Estimated by a model fitted to DFT

| compound | method | work of separation (WoS) [J/m²] |
|---|---|---|
| Fm-3m VH2(110) on Fm-3m TiC(100) | ML-r2SCAN+rVV10 | 2.47 |